Surrogate-model predictions

## monoclinic HfO2, Zr_Hf-H_i complex
ML-predicted HSE06 results
binding energy of the neutral pair: 0.21 eV

## diamond cubic Si in Fd-3m, substitutional Sn on the Si site next to Cl substituting for Si
ML-predicted HSE06 results
defect-pair binding energy for Cl_Si(0) + Sn_Si(0) → Cl_Si–Sn_Si(0): 0.49 eV

## 4H-SiC, Be on Si's site next to Sn on C's site
ML-HSE06 results
fixed-charge binding energy (q = +1): 3.35 eV

## α-Al2O3, La on Al's site next to Sc on Al's site
ML-HSE06 results
energy gain upon La_Al(0) + Sc_Al(-2) → La_Al–Sc_Al(-2): 0.73 eV